# Neural-network predictions for real and hypothetical materials

Ti4Ta3Hg2B12 (space group P-3m1), (0001) surface
functional: ML-DFT-r2SCAN
work function Φ: 4.61 eV

Ta5N6(10-10)/CuGaS2(110)
functional: ML-r2SCAN+rVV10
remark: this method failed a lab check
work of separation: 2.32 J/m2